This document contains no calculations or measurements, only machine-learned estimates of what each named method would give. Some random noise has been added.

ML-estimated r2SCAN meta-GGA predicts the segregation energy per atom (most stable interface position minus a position inside the semiconductor) for carbon occupying one Si site where a-Al$_{0.9}$Mg$_{0.1}$O$_{1.45}$ meets SiGe(100) (remark: an idealized interface; a learned potential made the glass) to be -1.0 eV.
Based on ML-estimated r2SCAN meta-GGA, the segregation energy per dopant atom for the hydrogen interstitial at the interface of CrGe on Si(111) (remark: an idealized interface) is estimated at -1.9 eV.
This section concerns boron occupying one Si site at the junction of Ni$_2$Ga$_3$ and Si(110) (remark: an idealized interface), whose solute segregation energy (energy with the dopant at its preferred interface site less that with it in the semiconductor) in ML-estimated r2SCAN meta-GGA is -0.51 eV.
Question: For interstitial molybdenum in the interfacial region of Ti$_2$Cu$_3$/Si(110) (remark: an idealized interface), what is the interface segregation energy (lowest-energy interface site minus semiconductor bulk site) in ML-estimated r2SCAN meta-GGA? Answer: about -2.4 eV.
The predicted segregation energy for zinc at an interstitial site in the interfacial region of Pt/Ge(100) (remark: an idealized interface), using ML-estimated r2SCAN meta-GGA, is about -2.31 eV.
The ML-estimated r2SCAN meta-GGA prediction for the energy of segregation (dopant at the optimal interface site minus dopant in the semiconductor) of the Cr_i defect at the buried interface of a-Si$_{0.9}$Ge$_{0.1}$O$_2$-covered Si(100) (remark: an idealized interface; a learned potential made the glass) is 0.11 eV.
Density functional theory with ML-estimated r2SCAN meta-GGA puts the best-site segregation energy (interface minus semiconductor interior) for substitutional gallium sitting between the TaN film and the Si(111) surface (remark: an idealized interface) at -1.14 eV.
The ML-estimated r2SCAN meta-GGA bulk-to-interface segregation energy for Pt$_2$Ge (Fe2P type) on Si(111) with beryllium substituting for Si at the interface (remark: an idealized interface) is about -2.1 eV.
Checked the ML-estimated r2SCAN meta-GGA solute segregation energy (energy with the dopant at its preferred interface site less that with it in the semiconductor) for one iron atom in an interstitial position placed at the ScRh$_3$ (relaxed from COD 2310176)-on-Si(110) interface (remark: an idealized interface) and got -2.8 eV.
Note on the W (bcc)/Si(100) interface with interstitial fluorine (remark: an idealized interface): segregation energy (minimum dopant energy over interface sites minus its energy within the semiconductor) with ML-estimated r2SCAN meta-GGA is about -1.2 eV.
For reference, the ML-estimated r2SCAN meta-GGA interfacial segregation energy (energy at the preferred interface site, taking the semiconductor interior as zero) for interstitial boron placed at the GdSi$_2$-on-Si(100) interface (remark: an idealized interface) is about -3.89 eV.
The ML-estimated r2SCAN meta-GGA energy of segregation (dopant at the optimal interface site minus dopant in the semiconductor) for Sr$_5$Ge$_3$ (relaxed from COD 8101451) on Ge(110) with interstitial sodium at the interface (remark: an idealized interface) is -0.4 eV.
For a system consisting of a single aluminum interstitial at the boundary between SiGe(100) and a film of LaGe (remark: an idealized interface), the ML-estimated r2SCAN meta-GGA dopant segregation energy (best interface site relative to the semiconductor interior, negative if the interface is preferred) is -3.2 eV.
Using ML-estimated r2SCAN meta-GGA, we find that the interfacial segregation energy for antimony at a site normally held by Si at the interface that Si(111) forms with Ru (remark: an idealized interface) is -0.76 eV.
Note that the ML-estimated r2SCAN meta-GGA segregation energy per dopant atom for interstitial carbon sitting between the WSi$_2$ (MoSi2 type) film and the Si(100) surface (remark: an idealized interface) is -2.88 eV.
Within the ML-estimated r2SCAN meta-GGA approximation, the best-site segregation energy for interstitial molybdenum at the WGe$_2$ (MoSi2 type)/Si(110) interface (remark: an idealized interface) takes the value -2.09 eV.
Q: What is the ML-estimated r2SCAN meta-GGA segregation energy (energy change on moving the dopant from inside the semiconductor to its most stable interface site) for indium occupying one Si site at the junction of CuSe$_2$ and Si(100) (remark: an idealized interface)? A: -2.0 eV.
Note on the In_Si substitutional defect at the interface of VIr on Si(111) (remark: an idealized interface): interface segregation energy (referenced to the dopant inside the semiconductor, negative if the best interface site attracts it) with ML-estimated r2SCAN meta-GGA is -0.8 eV.
